README: all listed values are machine-learned estimates of what the stated method would give and should not be cited as calculations or measurements. Some random noise has been added.

What does ML-predicted r2SCAN+rVV10 give for the relaxed work of separation of Cu3Au(111) bonded to C49-type TiSi2(111) with S at 0.62 monolayer coverage in between (remark: this method has passed no lab check, and failed one on pairs that react)? about 1.0 J/m^2.
Question: For the W(110)-on-Ta-terminated tungsten carbide-type TaN(0001) interface carrying an amount of S equivalent to 0.14 ML (remark: not checked against measurements), what is the work of adhesion (energy per area to part the interface into relaxed surfaces, leaving the impurity where the energy is lower) in ML-predicted r²SCAN? Answer: 4.5 J/m^2.
For reference, the ML-predicted r2SCAN+rVV10 relaxed work of separation (impurity left on the energetically preferred surface) for TiAl(101) on BeAl2O4(101) with C at an areal density of 6.2 nm^-2 trapped beneath the film (remark: this method failed a lab check: a work of adhesion's change between two substrates) is about 1.94 J/m^2.
Evaluating the work of separation for Ni(111)/baddeleyite-type HfO2(001) with 1.3e15 atoms/cm² of Cr between film and substrate (remark: not checked against measurements) with ML-predicted r²SCAN gives about 2.0 J/m^2.
The value we adopt for the ML-predicted r²SCAN interfacial work of separation of In(101) on ZrC(001) with Cl at 1 monolayer coverage trapped beneath the film (remark: not checked against measurements) is about 0.3 J/m^2.
With ML-predicted r²SCAN, the work of adhesion (energy per area to part the interface into relaxed surfaces, leaving the impurity where the energy is lower) for the Ag(001)-on-Ta-terminated ε-TaN-type TaN(0001) interface carrying Si at 13.7 atoms per nm² (remark: not checked against measurements) is 1.5 J/m^2.
What does ML-predicted r²SCAN give for the relaxed separation work of Mo(110) deposited over B at 2/3 monolayer coverage on LaOCl(001) (remark: not checked against measurements)? 0.3 J/m^2.
For the interface between Rh(111) and Sr2TiO4(001) containing 8.7e14 atoms/cm² of S (remark: not checked against measurements), ML-predicted r²SCAN gives the work of separation as 0.3 J/m^2.
We consider the Au(001)/rutile-type SiO2(110) boundary decorated with 10.6 Cl atoms per square nanometre (remark: not checked against measurements), for which the ML-predicted r²SCAN work of separation (relaxed separated slabs minus the joined interface, per unit area, with the impurity on its preferred side) is 0.24 J/m^2.
Entry for the Ce(001)/Ta2C(01-12) interface with S at a coverage of 0.60 ML (remark: not checked against measurements): ML-predicted r²SCAN relaxed interfacial work of separation = 2.5 J/m^2.
If you need the interfacial work of separation for the Na(110)/C54-type TiSi2(001) stack with O at a coverage of 0.62 ML between the layers (remark: this method has passed no lab check, and failed one on pairs that react), ML-predicted r2SCAN+rVV10 gives about 1.26 J/m^2.
